Machine-learning estimates for known or invented materials (not simulated directly):

rhombohedral Ba2Mg(BO3)2 (R-3m), strontium on the magnesium site by ML-DD-RSH-CAM (remark: further charges may be stable) → acceptor ionization energy (0/-1) 7.04 eV
amorphous B0.67Mg0.27Si0.06O1.01N0.25 by ML-r2SCAN+rVV10 (remark: a learned potential made the glass) → E-modulus 74 GPa
monoclinic MgPd2F8 (C2/m) by ML-r2SCAN and HSE06 → ion-clamped dielectric constant 3.04
rhombohedral CsZr2(AsO4)3 (R-3c) by ML-r²SCAN → low-frequency dielectric constant 10.8
In2Ga4Si3O15 (P21/m) by ML-HSEsol → estimated electronic band gap 4.62 eV
Ni3Be/SiO2 interface by ML-r²SCAN (remark: a learned potential made the glass) → unrelaxed work of adhesion 1.03 J m⁻²
triclinic Li5Ge2BO8 (P1), neutral boron vacancy, B-rich growth conditions by ML-r²SCAN → formation energy E_f 10.29 eV
Fe53B26Co21 glass by ML-r²SCAN (remark: a learned potential made the glass) → density 7.49 g/cm3
interface of PbZr0.25Sn0.75O3 with SrZr0.25Sn0.75O3, strained to KNbO3 (001) by an ML model of a dielectric-dependent hybrid + spin-orbit coupling (remark: this method failed a lab check) → ΔEc (SrZr0.25Sn0.75O3 relative to PbZr0.25Sn0.75O3) 1.06 eV
Er (0001) [P63/mmc]/Cu3VS4 (110) [P-43m] stack by ML-r2SCAN+rVV10 (remark: this method failed a lab check) → work per unit area to separate the interface into two free surfaces 2.60 J m⁻²
triclinic S12H6F2N2O2 (P-1) by ML-r2SCAN+rVV10 → ΔHf -0.44 eV per atom
amorphous ZrO2-Bi2O3-Nb2O5 (molar ratio 64.9:29.1:6.1) by ML-r2SCAN+rVV10 (remark: a learned potential made the glass) → energy of formation -2.67 eV per atom
rhombohedral Ge2TeI2(0001) slab (R-3m) by ML-r2SCAN+rVV10 → IP 5.48 eV
tetragonal CuPt6Au (P4/mmm) by ML-r²SCAN → bulk modulus B 243 GPa
orthorhombic Nd3TaO7 (C2221), at 300 kelvin by ML-r²SCAN → lattice contribution to thermal conductivity in the isotopically pure limit 2.79 W/mK
monolayer SnS on Pb(111) by ML-r2SCAN+rVV10 with HSE06 band edges (remark: this method failed a lab check) → φBn 0.77 eV